Learned estimates of DFT results for real and hypothetical materials.

Crystal	Space group	Case	Theory	Remark	Result
BaP<sub>10</sub>	No. 36	selenium substituting for phosphorus (SeP), under the most favorable growth conditions for the defect	ML-r2SCAN with HSE06 band edges	further charges may be stable	formation energy with the Fermi level at midgap 0.98 eV
sodium orthoniobate	No. 217	interstitial sodium (Na<sub>i</sub>)	ML-r2SCAN with HSE06 band edges	further charges may be stable	(+/0) charge transition level above the VBM 4.75 eV
I4/m Nb5Se4(110) on P4/nmm AgLaOS(001)	-	-	ML-r2SCAN+rVV10	this method failed a lab check	ideal work of separation (W<sub>sep</sub>) 1.19 J m⁻²
SrSi(VO<sub>4</sub>)<sub>2</sub> (001) surface	No. 12	from the bulk band edges	ML-HSE06	-	ionisation energy 5.91 eV
Sc<sub>3</sub>Mn<sub>4</sub>Be<sub>34</sub>Nb<sub>2</sub>V	No. 10	-	ML-r²SCAN	-	E<sub>f</sub> -0.18 eV atom⁻¹
lithium orthovanadate	No. 215	oxygen vacancy diffusion, ion charge: -2, path: the easiest	ML-HSE06 on a learned potential's paths	-	migration energy barrier 1.05 eV
ordered Cs₃.₅K₀.₅TiSe₀.₅S₃.₅	No. 121	-	ML-r²SCAN	-	E<sub>f</sub> -1.54 eV atom⁻¹
La<sub>3</sub>Ga<sub>4</sub>Ru<sub>2</sub>Rh<sub>2</sub>	No. 71	-	ML-r²SCAN	-	shear modulus of elasticity 38.4 GPa
SrAl4Te7	P2/c	temperature: 300	ML-r²SCAN	-	isotopically pure average lattice thermal conductivity at room temperature (r2SCAN, BTE) 0.51 W/m·K
I41md NbAs(001) on Pa-3 ZnSe2(110)	-	-	ML-r2SCAN+rVV10 with HSE06 band edges	this method failed a lab check	n-type SBH 0.91 eV
MgZnCd2Os3Se10	I-42m	-	ML-r2SCAN+rVV10	-	m<sub>e</sub>* 1.49 m_e
K<sub>2</sub>PdSe<sub>2</sub>	No. 6	-	ML-DD-r2SCANH with spin-orbit coupling	-	estimated band-gap energy 2.00 eV